Estimates for ideal, clean interfaces

Within surrogate r2SCAN+rVV10, the NbAu₂(10-10) (P6/mmm)/MoO₂(010) (P2₁/c) interface is found to have a work of separation of 3.2 J/m².
Fm-3m HfN(100) on Pnma Pd3B(110) was studied in surrogate r2SCAN+rVV10, where its work of separation equals 2.9 J/m².
the LuN(100) (Fm-3m)/Ca₄Bi₂O(001) (I4/mmm) interface was studied in surrogate r2SCAN+rVV10, where its work of separation equals 0.7 J/m².
Within surrogate r2SCAN+rVV10, the W(111) (Im-3m)/CoSi₂(110) (Fm-3m) interface is found to have a work of separation of 4.4 J/m².
Within surrogate r2SCAN+rVV10, the Ni₃B(001) (Pnma)/CaO(100) (Fm-3m) interface (remark: this method failed a lab check: work of separation) is found to have a work of separation of 1.6 J/m².
the Ta₂B(001) (I4/mcm)/MgO(100) (Fm-3m) interface was studied in surrogate r2SCAN+rVV10 (remark: this method failed a lab check: work of separation), where its work of separation equals 1.4 J/m².
the NdOCl(001) (P4/nmm)/Al₂O₃(100) (C2/m) interface was studied in surrogate r2SCAN+rVV10, where its work of separation equals 0.3 J/m².
Fm-3m HfB12(111) on F-43m ZnTe(110) was studied in surrogate r2SCAN+rVV10 (remark: this method failed a lab check: work of separation), where its work of separation equals 1.2 J/m².